Machine-learning estimates, not calculations

When interstitial Cu next to interstitial N in HfO2 (space group Pca21) is calculated with surrogate HSE06 (remark: shallow levels aren't counted), the transition level above valence band (+3/+2) is 1.98 eV.
We ran estimated HSE06 on an O atom occupying a Si site next to interstitial Si in α-quartz SiO2 (remark: shallow levels aren't counted) and found that its ε(+2/+1) referenced to the valence band edge is 1.41 eV.
When the first-neighbour pair formed by the Cu-on-Zr substitution and Ta on the Zr sublattice in monoclinic ZrO2 is calculated with ML-HSE06 (remark: shallow levels aren't counted), the transition level above valence band (-2/-3) is 5.16 eV.
We ran ML-predicted HSE06 on the Li_Ga substitutional defect next to one Hf atom in place of a host Ga atom in wurtzite GaN (remark: shallow levels aren't counted) and found that its 0/-1 charge-state transition energy above the VBM is 0.73 eV.
We ran ML-estimated HSE06 on the As_Ti substitutional defect directly beside Ge at a site normally held by Ti in tetragonal SrTiO3 (remark: shallow levels aren't counted) and found that its +1/-1 thermodynamic level (from VBM) is 2.97 eV.
When S on O's site next to interstitial F in bixbyite In2O3 is calculated with surrogate HSE06 (remark: shallow levels aren't counted), the (+3/+1) level measured from the valence band maximum is 1.04 eV.
When the nearest-neighbour pair of a single O atom replacing Zn and P on the O sublattice in zincite (ZnO) is calculated with ML-predicted HSE06 (remark: shallow levels aren't counted), the transition level above valence band (+1/0) is 1.67 eV.
We ran estimated HSE06 on the Be_Sc-P_O complex in bixbyite Sc2O3 (remark: shallow levels aren't counted) and found that its +2/0 level, VBM-referenced is 3.12 eV.
We ran surrogate HSE06 on a Zn_Al substitution beside a Ca atom occupying an Al site in sapphire (Al2O3) (remark: shallow levels aren't counted) and found that its transition level above valence band (+2/+1) is 0.27 eV.
When a vacant O site as a nearest neighbour of one F atom in place of a host O atom in rock-salt MgO is calculated with estimated HSE06 (remark: shallow levels aren't counted), the ε(+1/0) − E_V is 6.43 eV.
We ran ML-predicted HSE06 on Ba on B's site next to Mg on B's site in h-BN (remark: shallow levels aren't counted) and found that its 0/-1 ionization level above the VBM is 2.65 eV.
When the In_La-Si_O pair in hexagonal La2O3 is calculated with estimated HSE06 (remark: shallow levels aren't counted), the thermodynamic +2/0 level above the valence band is 2.97 eV.
We ran ML-HSE06 on the Cl_Si substitutional defect next to the C monovacancy in 4H-SiC (remark: shallow levels aren't counted) and found that its ε(+3/+2) above the valence band maximum is 0.45 eV.
When substitutional Zn on the C site in the first coordination shell of the O interstitial in diamond is calculated with ML-estimated HSE06 (remark: shallow levels aren't counted), the -1/-2 thermodynamic level (from VBM) is 3.9 eV.
We ran surrogate HSE06 on indium in place of one hafnium atom beside iodine on the oxygen site in HfZrO4 (space group Pc) (an ordered alloy) (remark: shallow levels aren't counted) and found that its +2/0 level, VBM-referenced is 1.27 eV.
We ran surrogate HSE06 on Pd substituting for Si as a nearest neighbour of a single Hf atom replacing Si in silicon (remark: shallow levels aren't counted) and found that its E(+2/+1) − E_VBM is 0.04 eV.